Machine-learning estimates, not calculations

Q: What does estimated HSE06 give for a complex of an In atom occupying a Ga site and Sb at a Ga site in wurtzite GaN?
A: The binding energy in the neutral charge state is -0.01 eV.

Task: estimate the ML-HSE06 result for sodium replacing an indium atom paired with selenium at a phosphorus site in zinc-blende InP.
Answer: energy lowering upon pairing, Na_In(-2) + Se_P(+1) → Na_In–Se_P(-1) 1.01 eV

Q: What does ML-estimated HSE06 give for Au on the Si sublattice immediately neighbouring interstitial F in 3C-SiC?
A: The reaction energy gain for Au_Si(-1) + F_i(-1) → Au_Si–F_i(-2) is 0.24 eV.

Task: estimate the ML-estimated HSE06 result for one Ni atom in an interstitial position and one Li atom in an interstitial position on neighbouring sites in monoclinic HfO2 (P21/c).
Answer: binding energy of the complex formed via Li_i(+1) + Ni_i(+3) → Li_i–Ni_i(+4) -0.56 eV